{"compound": "Na2Sn2Se3S", "space_group": "C2", "system": "Se vacancy, in the growth that favours it most", "method": "ML-r²SCAN with HSE06 band edges", "remark": "further charges may be stable", "formation energy with the Fermi level at midgap [eV]": 0.91}
{"compound": "orthorhombic Sr2Si5N8", "space_group": "Pmn2_1", "system": "Ba-for-Sr substitution, in the growth that favours it most", "method": "ML-r²SCAN with HSE06 band edges", "remark": "further charges may be stable", "formation energy with the Fermi level at midgap [eV]": 0.15}
{"compound": "triclinic Li4WO5", "space_group": "P-1", "system": "Co-for-Li substitution, in the growth that favours it most", "method": "ML-r²SCAN with HSE06 band edges", "remark": "further charges may be stable", "formation energy with the Fermi level at midgap [eV]": -0.47}
{"compound": "MgCd2ZnTe4", "space_group": "I-4", "system": "Li on Mg's site, in the growth that favours it most", "method": "ML-r²SCAN+rVV10 with HSE06 band edges", "remark": "further charges may be stable", "formation energy with the Fermi level at midgap [eV]": 0.11}